Surrogate-model predictions for known or invented materials (not first-principles results).

[ML-r²SCAN] Sr4BeGeO7 (P-4n2, no. 118): A^U = 0.140
[ML-r²SCAN] Co2Ge (P4/mmm, no. 123): A^U = 1.52
[ML-r2SCAN+rVV10] La4SnP2S (P2/m, no. 10): A^U = 1.08
[ML-r²SCAN] Sc12Ga5AgGe5Ir (Cmmm, no. 65): A^U = 1.00
[ML-r²SCAN] Hf4MnIr3 (I4/mmm, no. 139): A^U = 0.245
[ML-r²SCAN] Sr2Pd6GeSn (I4_1md, no. 109): A^U = 0.56
[ML-r²SCAN] mu-W6Co7: A^U = 0.174
[ML-r²SCAN] Mn3Mo3Al2 (R32): A^U = 0.253
[ML-r²SCAN] KSbOS (P2_1, no. 4): A^U = 1.27
[ML-r²SCAN] Nb4MgPd (F-43m): A^U = 0.101
[ML-r²SCAN] KGaTi3O8 (P2/m, no. 10): A^U = 1.91
[ML-r²SCAN] Ca3AuZn3Te2 (P-62m): A^U = 0.56
[ML-r²SCAN] AlMoO4 (I4_1md, no. 109): A^U = 0.78
[ML-r²SCAN] La2Ni4SnGe3 (P-4m2, no. 115): A^U = 0.44
[ML-r²SCAN] Ge3Rh2Cu3 (P-62c, no. 190): A^U = 0.35
[ML-r²SCAN] LaRhAl3 (I4mm, no. 107): A^U = 0.259